Machine-learning estimates, not calculations

[surrogate HSE06 hybrid DFT] hexagonal GaN, pair made of an interstitial Be atom and Ge replacing Ga: E_bind (positive = bound) for neutral pair from neutral constituents = 0 eV
[ML-predicted HSE06 hybrid DFT] Cu2O (Pn-3m, No. 224), pair made of Mg replacing Cu and F replacing O: E_bind (positive = bound) for E_F = E_v + E_g/2 = 1.2 eV
[ML-HSE06 hybrid DFT] rhombohedral LaAlO3, pair made of the Al vacancy and W replacing Al: E_bind (positive = bound) for W_{Al}^{3+} + V_{Al}^{3-} ⇌ (W_{Al}–V_{Al})^{0} = 1.67 eV
[estimated HSE06 hybrid DFT] alpha-quartz SiO2 (P3221), Al on Si's site next to N on O's site: E_bind (positive = bound) for n-type limit, E_F = E_c = -1.78 eV